Compound  Space group  Theory  Average linear CTE at 300 K (r2SCAN) [×10⁻⁶ K⁻¹]
Ni2GaO4 (nickel gallium oxide)  Fd-3m  ML-r2SCAN, quasi-harmonic to first order  6